Compound, Symmetry, System, Theory, Remark, Transition level above valence band (0/-1) [eV]
monoclinic As2Zn, P21/c, Si at the As position (Si_As), ML-r2SCAN with HSE06 band edges, further charges may be stable, 0.05
orthorhombic Ca3Ge2Sr, Pmc21, Ga at the Sr position (Ga_Sr), ML-DD-RSH-CAM, further charges may be stable, 0.40
hexagonal Mg2O8W3, P63mc, interstitial O (O_i), ML-HSE06, further charges may be stable, 1.90
monoclinic Cs2SiTe3, C2/m, Fe at the Te position (Fe_Te), ML-r2SCAN with HSE06 band edges, further charges may be stable, 1.55
orthorhombic CCaO3, Cmcm, Li at the Ca position (Li_Ca), ML-r2SCAN with HSE06 band edges, further charges may be stable, 1.63
tetragonal As2GeZn, I-42d, As vacancy (V_As), ML-HSE06, further charges may be stable, 0.41
triclinic Cu2S2SiTe2Zn, P1, As at the Si position (As_Si), ML-HSE06, further charges may be stable, 1.01
BiZnO2F, P21/m, O on Bi's site, ML-r2SCAN+rVV10 with HSE06 band edges, further charges may be stable, 1.49